Estimated by a model fitted to DFT

Formula  Space group  System  Method  Result
monoclinic HfO2  P21/c  Sn on the Hf sublattice and Lu substituting for Hf on neighbouring sites  surrogate HSE06  binding energy (positive if they attract) (Lu_Hf(-1) + Sn_Hf(0) → Lu_Hf–Sn_Hf(-1)) 0.06 eV
wurtzite ZnO  P63mc  Mo substituting for Zn immediately neighbouring the Sr_Zn substitutional defect  ML-estimated HSE06  binding energy of the pair in charge state +3 -0.01 eV
wurtzite AlN  -  Sr on the Al sublattice and a single Mn atom replacing Al side by side  surrogate HSE06  stabilization energy of the pair in Mn_Al(+1) + Sr_Al(0) → Mn_Al–Sr_Al(+1) 0.99 eV
C  Fd-3m  N_C-Cr_i complex  surrogate HSE06  charge-neutral pair binding energy 3.58 eV
α-quartz SiO2  P3221  Nb on Si's site next to Y on Si's site  ML-HSE06  binding energy of the complex formed via Nb_Si(+1) + Y_Si(0) → Nb_Si–Y_Si(+1) 0.74 eV
zinc-blende GaAs  F-43m  Si on Ga's site next to Te on As's site  estimated HSE06  binding energy (positive if they attract) (between neutral defects) -0.25 eV
monoclinic ZrO2  -  interstitial K next to a Na atom at an interstitial site  ML-predicted HSE06  binding energy of the complex formed via K_i(-1) + Na_i(+1) → K_i–Na_i(0) 0.54 eV
β-Ga2O3  -  first-neighbour pair formed by the Mo_Ga substitutional defect and a single Ta atom replacing Ga  ML-estimated HSE06  complex binding energy, Mo_Ga(+2) + Ta_Ga(+2) → Mo_Ga–Ta_Ga(+4) -1.3 eV
wurtzite GaN  P63mc  single Cl interstitial immediately neighbouring a single Zn atom replacing Ga  ML-HSE06  binding energy for E_F pinned at the valence band's top 0.78 eV
3C-SiC  -  P occupying one Si site immediately neighbouring substitutional Cl on the C site  ML-HSE06  binding energy of the neutral pair 0.87 eV
zinc-blende CdTe  F-43m  one Si atom in place of a host Te atom immediately neighbouring substitutional Zr on the Cd site  ML-estimated HSE06  binding energy for Si_Te(-2) + Zr_Cd(+2) → Si_Te–Zr_Cd(0) 1.52 eV
zinc-blende ZnSe  -  germanium on the zinc site next to magnesium on the zinc site  surrogate HSE06  binding energy with pair and constituents neutral 0.16 eV